InTl2P3 (space group Cc, no. 9) | ML-r2SCAN | effective mass of a hole (m*h): 0.44 mₑ
ML ZrSe2 on a ZrSiTe electrode | ML-r2SCAN+rVV10 with HSE06 band edges (remark: this method failed a lab check) | n-type Schottky barrier: 0.28 eV
Ca5Y6S2O20(011) surface (space group Ama2, no. 40) | an ML model of the study of adsorption in HSE06+D4 (starting from r2SCAN's structures) | Cl adsorption energy (HSE06+D4): -0.57 eV
Ni0.74Fe0.17Zr0.05B0.04 glass | ML-r2SCAN (remark: a learned potential made the glass) | density (d): 8.55 g/cm^3
Zr2Mn2Zn(211) surface (space group P4/mbm, no. 127) | ML-r2SCAN | surface energy γ: 1.67 J/m²
K2CeCuCl8 (space group P-1) | ML-r2SCAN+rVV10 | G-modulus: 7.9 GPa
ZrNi5P3 (space group P2_1, no. 4) | ML-r2SCAN | estimated band gap: 0.00 eV
Cr3Ni3C (space group Fd-3m) | ML-r2SCAN | bulk modulus: 182 GPa
Ca3AlHO4 (space group I4/mcm, no. 140) | ML-r2SCAN (remark: without LO-TO splitting) | top zone-centre optical mode: 1103 1/cm
Mg2Ge3Pb3O8 (space group Pmn2_1, no. 31) | ML-r2SCAN+U | formation energy from the elements: -1.75 eV atom⁻¹
ScAlTiO5 (space group P2_1, no. 4) | ML-r2SCAN and HSE06 | ε(0): 18.0
HfS(101) surface (space group C2/m, no. 12) | ML-r2SCAN | surface energy γ: 1.04 J/m²
SrHfV2MoO11 (space group Cc, no. 9) | ML-r2SCAN | effective mass of a hole (m*h): 5.7 mₑ
La–Si–Mg–Ti–O–N glass (20.7 at.% La, 11.5 at.% Si, 5.6 at.% Mg, 2 at.% Ti, 53.6 at.% O and 6.6 at.% N) | ML-r2SCAN (remark: a learned potential made the glass) | estimated band gap including tail states: 3.29 eV
ZrTi2Ni4P4 (space group Pm) | ML-r2SCAN | plasma energy ħω_p: 1.08 eV
ordered Mg0.375Cd0.625Sb (space group P1, no. 1) | ML-r2SCAN+rVV10 | estimated band gap: 0.48 eV